Estimates only: a machine-learned model predicted what each named method would give, and no value below is a calculation or measurement. Some random noise has been added.

For one W atom in an interstitial position at the interface of Ge(001) with an overlayer of PtAl2 (relaxed from COD 9009032) (remark: an idealized interface), we find the ML-r2SCAN meta-GGA dopant segregation energy (best interface site relative to the semiconductor interior, negative if the interface is preferred) to be -3.8 eV.
Entry for the Au interstitial located at the SiGe(001)/OsO2 boundary (remark: an idealized interface): ML-r2SCAN meta-GGA segregation energy (dopant energy at the best interface site minus that inside the semiconductor) = -2.90 eV.
Result for an interstitial Mn atom at the junction of NiSi2 and Si(110) (remark: an idealized interface), ML-r2SCAN meta-GGA level, segregation energy per dopant atom: -2.34 eV.
In ML-r2SCAN meta-GGA, the segregation energy (dopant energy at the best interface site minus that inside the semiconductor) associated with interstitial Mo at an interface site in the Gd5Si3/Ge(111) stack (remark: an idealized interface) is -5.2 eV.
Within the ML-r2SCAN meta-GGA approximation, the segregation energy (minimum dopant energy over interface sites minus its energy within the semiconductor) for an interstitial W atom at the boundary between SiGe3(001) and a film of Al0.7Ca0.3O1.35 (remark: an idealized interface; a learned potential made the glass) takes the value -0.8 eV.
In the ML-r2SCAN meta-GGA description of an extra Ag atom between lattice sites at the interface that Ge(001) forms with VSi2 (CrSi2 type) (remark: an idealized interface), the segregation energy (negative when the best interface site is more stable than a site inside the semiconductor) is about -2.4 eV.
Checked the ML-r2SCAN meta-GGA bulk-to-interface transfer energy (dopant energy at the best interface site minus that in the semiconductor) for Sb on a host lattice site in the interfacial region of Ti2Cu3 (relaxed from COD 1525232)/Si(110) (remark: an idealized interface) and got -0.8 eV.
Within the ML-r2SCAN meta-GGA approximation, the dopant segregation energy (best interface site relative to the semiconductor interior, negative if the interface is preferred) for a single Fe interstitial at the interface that SiGe(110) forms with PtGa2 (remark: an idealized interface) takes the value -2.32 eV.
For the Al2O3/Si(001) heterointerface hosting N occupying one Si site (remark: an idealized interface; a learned potential made the glass), the ML-r2SCAN meta-GGA segregation energy (energy change on moving the dopant from inside the semiconductor to its most stable interface site) is -1.4 eV.
For the segregation energy (best interface site versus semiconductor bulk, negative values favour pile-up) for the Ag_i defect at the buried interface of Ba0.8La0.2O1.1-covered Si(001) (remark: an idealized interface; a learned potential made the glass), the ML-r2SCAN meta-GGA value is -1.17 eV.
The table lists the ML-r2SCAN meta-GGA segregation energy (dopant energy at the best interface site minus that inside the semiconductor) for an extra Hf atom between lattice sites at the Lu/Si(001) interface (remark: an idealized interface) as -2.8 eV.
